Values estimated by a neural network for materials that may not exist.

ML-r²SCAN predicts that Ba3Al2Cd3P3F9 (space group #10) has a static dielectric constant of 13.8.
ML-RPBE predicts that the (1 3 0) face of LaSc2O4 (space group #63) has an adsorption energy of N by RPBE of -1.48 eV.